Eu2I5 (C2/c) | ML-r2SCAN+U | largest atomic moment: 7 μB
trigonal Zn2HgH6N3F3 (P3) | ML-r2SCAN+rVV10 shifted to the HSE06 gap | efficiency of an ideal solar cell 0.5 μm thick by direct absorption: 0 %
trigonal Li2BaMgV2O8 (P-3) | ML-r2SCAN+U | Young's modulus: 120 GPa
tetragonal Au3AlGe2 (P-4m2) | ML-r²SCAN | states at Fermi level: 0.32 per eV per atom
orthorhombic VPt2Al3 (Pmma) | ML-r²SCAN | reflectance (633 nm): 52 %
rhombohedral SrSn(BO3)2 (R-3), (10-14) surface plane | ML-r²SCAN | filled surface states above valence top: 0.7 eV
rhombohedral MgRu4Hf3 (R-3m) | ML-r²SCAN | states at the Fermi level: 0.50 per eV per atom
rhombohedral MgSn4O8 (R-3m), at 300 K | ML-r2SCAN+U | four phonon percent of heat carrying phonons scattering: 5.8
monoclinic Ga3BO6 (C2) | ML-r²SCAN | distance to the next valence band: 0.12 eV
rhombohedral AcTeI (R-3m) | ML-r2SCAN+rVV10 shifted to the HSE06 gap | refractive index at 589 nm (across c): 2.5
orthorhombic RbCa(CO3)F (Pmn21) | ML-r²SCAN | largest shear thickness coupling k2: 1 %
trigonal TlSrCrF6 (P-31c) | ML-r2SCAN+U | estimated gap slope with log volume: 2.0 eV